Approximate values from a learned model (not simulated directly)

Calculations on tetragonal Ga2TiZr2(111) (space group No. 127) with ML-RPBE yield an adsorption energy of H by RPBE of -1.07 eV. Calculations on tetragonal GaSc6N6(112) (space group No. 129) with ML-RPBE yield an adsorption energy of C by RPBE of 2.48 eV. Calculations on orthorhombic Ir2MoCa3(010) (space group No. 65) with ML-RPBE yield an adsorption energy of H by RPBE of -0.67 eV. Calculations on hexagonal Nb3SbS6(20-21) (space group No. 187) with an ML model of the study of adsorption in HSE06+D4 (starting from r2SCAN's structures) yield an adsorption energy of HCOO by HSE06+D4 of -2.54 eV. With ML-DFT-r2SCAN, we obtain for cubic NiZnPd2(111) (space group No. 225) an adsorption energy of F by r2SCAN of -0.63 eV. Calculations on hexagonal Ni3Rh(10-11) (space group No. 194) with ML-DFT-r2SCAN yield an adsorption energy of F by r2SCAN of -0.75 eV. With ML-DFT-r2SCAN, we obtain for cubic PbMgPrLa(311) (space group No. 216) an adsorption energy of F by r2SCAN of -3.11 eV. With ML-RPBE, we obtain for the (001) surface of GeSe3 (space group P21/m) an adsorption energy of H by RPBE of 0.56 eV. Calculations on orthorhombic ScB2C(001) (space group No. 55) with an ML model of the study of adsorption in HSE06+D4 (starting from r2SCAN's structures) yield an adsorption energy of F by HSE06+D4 of -2.96 eV. With an ML model of the study of adsorption in HSE06+D4 (starting from r2SCAN's structures), we obtain for the (01-12) surface of HfSc7Ni3C8N (space group R3m) an adsorption energy of O by HSE06+D4 of -1.90 eV. With an ML model of the study of adsorption in HSE06+D4 (starting from r2SCAN's structures), we obtain for orthorhombic Al5Pt2Ba(011) (space group No. 71) an adsorption energy of H by HSE06+D4 of -0.46 eV. Calculations on rhombohedral Zn7Ag2La3(01-15) (space group No. 166) with ML-RPBE yield an adsorption energy of H by RPBE of -0.36 eV. With an ML model of the study of adsorption in HSE06 (starting from r2SCAN's structures), we obtain for triclinic PdCu7Sc16(011) (space group No. 2) an adsorption energy of CH3 by HSE06 of -0.42 eV. With an ML model of the study of adsorption in HSE06+D4 (starting from r2SCAN's structures), we obtain for monoclinic GeSnAs(100) (space group No. 4) an adsorption energy of H by HSE06+D4 of 0.02 eV. Calculations on rhombohedral In2YS4(0001) (space group No. 166) with an ML model of the study of adsorption in HSE06+D4 (starting from r2SCAN+rVV10's structures) yield an adsorption energy of H by HSE06+D4 of 0.69 eV. With ML-RPBE, we obtain for the (001) surface of HfRuZn4 (space group P4mm) an adsorption energy of N by RPBE of 0.42 eV. Calculations on orthorhombic Zn6Ca5Sr(021) (space group No. 65) with ML-DFT-r2SCAN yield an adsorption energy of O by r2SCAN of -2.14 eV. Calculations on rhombohedral Au3LaCa11N5(10-11) (space group No. 166) with ML-RPBE yield an adsorption energy of N by RPBE of -0.17 eV. Calculations on hexagonal Zr3Zn2O8(21-30) (space group No. 186) with ML-BEEF-vdW, on RPBE's structures yield an adsorption energy of OH by BEEF-vdW of 1.09 eV. Calculations on hexagonal CrNbB4(30-31) (space group No. 191) with an ML model of the study of adsorption in HSE06 (starting from r2SCAN's structures) yield an adsorption energy of H by HSE06 of -0.74 eV. Calculations on the (100) surface of BaAgAlGe2 (space group I-4m2) with ML-DFT-r2SCAN yield an adsorption energy of COOH by r2SCAN of -1.50 eV. With ML-RPBE, we obtain for monoclinic Al45V7(100) (space group No. 12) an adsorption energy of CH3 by RPBE of 0.44 eV. With ML-DFT-r2SCAN, we obtain for rhombohedral Al2Ca2C2Se(11-20) (space group No. 160) an adsorption energy of OH by r2SCAN of -1.85 eV. With an ML model of the study of adsorption in HSE06 (starting from r2SCAN's structures), we obtain for the (001) surface of Ti3FeIn2 (space group P4/mmm) an adsorption energy of OH by HSE06 of -1.92 eV. Calculations on rhombohedral ZrMnO3(11-20) (space group No. 161) with ML-DFT-r2SCAN yield an adsorption energy of N by r2SCAN of 0.84 eV. With ML-RPBE, we obtain for tetragonal Ag2Mg5La3(210) (space group No. 127) an adsorption energy of N by RPBE of -2.00 eV. Calculations on the (101) surface of PrRuGe (space group Pnma) with ML-RPBE yield an adsorption energy of CO by RPBE of -2.30 eV. Calculations on cubic Ru2TiLu(110) (space group No. 225) with an ML model of the study of adsorption in HSE06 (starting from r2SCAN's structures) yield an adsorption energy of H by HSE06 of -1.24 eV. Calculations on hexagonal Al2SrP2(10-11) (space group No. 194) with an ML model of the study of adsorption in HSE06 (starting from r2SCAN+rVV10's structures) yield an adsorption energy of S by HSE06 of -1.70 eV. With ML-RPBE, we obtain for tetragonal AlGa2Ta(111) (space group No. 123) an adsorption energy of N by RPBE of -0.51 eV. Calculations on hexagonal SnCuPr(10-12) (space group No. 186) with ML-RPBE yield an adsorption energy of H by RPBE of -0.81 eV. Calculations on hexagonal SnO(10-11) (space group No. 187) with ML-DFT-r2SCAN yield an adsorption energy of H by r2SCAN of 0.16 eV.